Within ML-r²SCAN+rVV10, two-layer FeBr₂ (remark: this method failed a lab check) is found to have a separation energy per unit area of 0.214 J/m2. two-layer NiSO₃ was studied in ML-r²SCAN+rVV10 (remark: this method failed a lab check), where its separation energy per unit area equals 0.326 J/m2. Within ML-r²SCAN+rVV10, two-layer VPS₄ (remark: this method failed a lab check) is found to have a separation energy per unit area of 0.246 J/m2. two-layer AgSbP₂Te₆ was studied in ML-r²SCAN+rVV10 (remark: this method failed a lab check), where its separation energy per unit area equals 0.310 J/m2. two-layer Ni₂S₅ was studied in ML-r²SCAN+rVV10 (remark: this method failed a lab check), where its separation energy per unit area equals 0.528 J/m2. two-layer CdCl₂ was studied in ML-r²SCAN+rVV10 (remark: this method failed a lab check), where its separation energy per unit area equals 0.181 J/m2. Within ML-r²SCAN+rVV10, two-layer BeAsSe₃ (remark: this method failed a lab check) is found to have a separation energy per unit area of 0.259 J/m2. bilayer Ta2AgS4 was studied in ML-r²SCAN+rVV10 (remark: this method failed a lab check), where its separation energy per unit area equals 0.404 J/m2. two-layer NiBr₂ was studied in ML-r²SCAN+rVV10 (remark: this method failed a lab check), where its separation energy per unit area equals 0.220 J/m2. Within ML-r²SCAN+rVV10, two-layer Nb₂CSe₂ (remark: this method failed a lab check) is found to have a separation energy per unit area of 0.386 J/m2. Within ML-r²SCAN+rVV10, two-layer HfNbS₄ (remark: this method failed a lab check) is found to have a separation energy per unit area of 0.325 J/m2. two-layer CaHI was studied in ML-r²SCAN+rVV10 (remark: this method failed a lab check), where its separation energy per unit area equals 0.229 J/m2.